Crystal; Space group; Functional; Result
Mn5Hf5Si6; No. 38; ML-DFT (r2SCAN); width of the hyperbolic region 0.000 eV
Ho3IrB7; No. 63; ML-DFT (r2SCAN); bulk modulus 181 GPa